Estimates, from a fitted model

# ML-estimated high-frequency dielectric constant; ML-estimated forbidden gap [eV]; ML-estimated polycrystalline bulk modulus [GPa]; ML-estimated Youngs modulus [GPa]
Sc₂Hg₃Se₆, 8.9 1.13 43.8 46.8
Ba2Mg2Co12O22, 5.5 1.24 138 147
EuBr₃, 4.34 2.45 23.8 28.8
Fe₀.₃₂Cu₀.₆₈Cr₂S₄, 11.4 0.78 90 99
Mg₁.₉₈Cd₀.₀₂Sn, 16.6 0.37 41.0 68
CdFe2Se4, 9.0 0.58 35.7 39.3
Ca1.06Tb0.94CoO4, 4.75 1.97 150 186
Mn₀.₀₉Zn₀.₉₁Cr₂O₄, 4.44 2.97 207 204